Approximate values: calculated results with some random noise added.

At the approximate HSE06 level, the Eb (neutral pair from neutral constituents, positive if bound) for C on N's site next to F on N's site in wurtzite GaN (P63mc) is about 2.48 eV.
The Eb (neutral pair from neutral constituents, positive if bound) obtained with approximate HSE06 for the Hf–Ge complex (Hf_Y–Ge_Y) in C-type yttrium oxide is about 2.2 eV.
Estimated Eb (neutral pair from neutral constituents, positive if bound) for the O–C complex (Oᵢ–Cᵢ) in silicon (approximate HSE06): about 1.67 eV.
With approximate HSE06, the Eb (neutral pair from neutral constituents, positive if bound) for the Y–Sc complex (Y_Zr–Sc_Hf) in ordered Hf₀.₅Zr₀.₅O₂ (Pc, alloy in an ordered configuration) is about 0.84 eV.
In the case of Al on Ga's site next to Sc on Ga's site in wurtzite GaN (P63mc), the Eb (neutral pair from neutral constituents, positive if bound) from approximate HSE06 is 0.2 eV.
With the approximate HSE06 functional, the Eb (neutral pair from neutral constituents, positive if bound) for the vacancy–C complex (V_As–C_As) in cubic boron arsenide (remark: C_As–v_As(0) can rearrange into a lower defect; v_As(0) can rearrange into a lower defect) works out to 1.89 eV.
The Eb (neutral pair from neutral constituents, positive if bound) for the Pt–In complex (Pt_Si–In_Si) in silicon, according to approximate HSE06, is about 1.3 eV.
Here the Eb (neutral pair from neutral constituents, positive if bound) for In on Si's site next to Zn on Si's site in diamond cubic Si (Fd-3m) is given by approximate HSE06 as about 1.95 eV.
When Si on Al's site next to interstitial H in α-Al2O3 (R-3c) is treated with approximate HSE06, the Eb (neutral pair from neutral constituents, positive if bound) is about 3.22 eV.
The value we adopt for the approximate HSE06 Eb (neutral pair from neutral constituents, positive if bound) of C on N's site next to O on N's site in wurtzite GaN (P63mc) is about 3.3 eV.
What does approximate HSE06 give for the Eb (neutral pair from neutral constituents, positive if bound) of Be on Ga's site next to Cd on Ga's site in wurtzite GaN (P63mc)? about 0.2 eV.
Method: approximate HSE06; property: Eb (neutral pair from neutral constituents, positive if bound); structure: N on Se's site next to a vacancy of Zn in zinc-blende ZnSe (F-43m) (remark: the host may rearrange around N_Se–v_Zn(0); N_Se–v_Zn can rearrange into a lower defect); value: about 0.41 eV.
For a system consisting of the vacancy–O complex (V_As–O_As) in aluminum arsenide (remark: the host may rearrange around O_As–v_As(0); O_As–v_As can rearrange into a lower defect), the approximate HSE06 Eb (neutral pair from neutral constituents, positive if bound) is about 1.0 eV.
For reference, the approximate HSE06 Eb (neutral pair from neutral constituents, positive if bound) for the Nb–Ga complex (Nb_Ti–Ga_Ti) in rutile (titanium dioxide) (remark: sensitive to the host's soft mode) is 2.87 eV.
Within approximate HSE06, the Eb (neutral pair from neutral constituents, positive if bound) for the H–F complex (Hᵢ–F_O) in rhombohedral lanthanum aluminate (R3̄c) comes to 2.45 eV.
The table lists the approximate HSE06 Eb (neutral pair from neutral constituents, positive if bound) for the Si–Si complex (Si_Ga–Si_Ga) in CuAu-I ordered In₀.₅Ga₀.₅As (alloy in an ordered configuration) (remark: Si_Ga–Si_Ga(+2) can rearrange into a lower defect) as 0.14 eV.
